Surrogate-model predictions

formula  symmetry  case  functional  remark  result
polar orthorhombic HfO2  -  Ba_Hf-Si_Hf complex  ML-estimated HSE06  shallow levels aren't counted  transition level above valence band (0/-2) 1.84 eV
4H-SiC  P63mc  first-neighbour pair formed by one Ti atom in place of a host Si atom and Ag occupying one C site  ML-predicted HSE06  shallow levels aren't counted  thermodynamic 0/-1 level above the valence band 1.35 eV